Estimates, from a fitted model

For each compound: ML-estimated electron affinity [eV]; ML-estimated band gap [eV]; ML-estimated formation enthalpy per atom [eV/atom]; ML-estimated heat conductivity [W m⁻¹ K⁻¹]
La0.5025Ir0.1675S2: 3.8, 1.74, -1.36, 1.62
KCdAg₃C₆N₆: 2.4, 4.37, 0.24, 1.12
HC₃Br₈Cl₃: 3.4, 3.78, -0.09, 1.11